ML-r2SCAN+rVV10 with HSE06 band edges gives Pm-3m RbAu(110) on 6H SiC(0001)B a band offset VBM(RbAu) − VBM(SiC) of 0.6 eV. ML-r2SCAN+rVV10 with HSE06 band edges predicts that the SiC₂N₄(100) (Pn3̄m)/MnF₂(110) (P4₂/mnm) heterojunction has a band offset VBM(SiC₂N₄) − VBM(MnF₂) of -0.5 eV. ML-r2SCAN+rVV10 with HSE06 band edges predicts that the PbI₂(0001) (P6₃mc) [4H polytype]/BeO(112̄0) (P6₃mc) heterojunction has a band offset VBM(PbI₂) − VBM(BeO) of 2.0 eV. ML-r2SCAN+rVV10 with HSE06 band edges gives the NaI(110) (Fm3̄m)/SiO₂(011̄1) (P3₂21) heterojunction a band offset VBM(NaI) − VBM(SiO₂) of 3.2 eV. ML-r2SCAN+rVV10 with HSE06 band edges gives Fm-3m AgCl(100) on Fd-3m Mg2GeO4(111) a band offset VBM(AgCl) − VBM(Mg₂GeO₄) of 1.7 eV. ML-r2SCAN+rVV10 with HSE06 band edges gives the AgCl(100) (Fm3̄m)/MgO(100) (Fm3̄m) heterojunction a band offset VBM(AgCl) − VBM(MgO) of 0.6 eV. ML-r2SCAN+rVV10 with HSE06 band edges gives P42/nmc ZrO2(001) on P63/mmc WSe2(0001) a band offset VBM(ZrO₂) − VBM(WSe₂) of -3.7 eV. ML-r2SCAN+rVV10 with HSE06 band edges predicts that the Cs₂S(001) (Pnma)/Sb₂Se₃(100) (Pnma) heterojunction has a band offset VBM(Cs₂S) − VBM(Sb₂Se₃) of 0.4 eV.